Formula & Symmetry & Theory & Predicted bandgap [eV] \\
\hline
Sc14ZnSe8S14 & P21/c & ML-DFT-HSE06 & 1.85 \\
Zr₉Bi₂Pb₃O₂₈ & C222 & ML-DFT-HSE06 & 1.61 \\
Mg₆GaSi₂ & Immm & ML-DFT-HSE06 & 0.00 \\
Cs₂CeCuF₆ & Fm3̄m & ML-DFT-HSE06 & 3.52 \\